Predictions of a model fitted to DFT for real and hypothetical materials

ML-PBEsol gives Au5Pd14GaZnMn5 (I4/mmm) an energetic preference for ferromagnetism over the lowest-lying alternative ordering of -36 meV per magnetic atom.

ML-HSE06 gives Sb2TeSe2 (R-3m) a normal-incidence reflectance below the band gap of 0.453.

ML-HSE06 gives a neutral O vacancy in MgBa2Ge2O7 (P-42_1m) a change in total cell magnetization due to one vacancy of -0.001 Bohr magnetons.

ML-r2SCAN with spin–orbit coupling gives AgSAsO6 (Cm) a SOC-corrected r2SCAN band gap of 1.54 eV.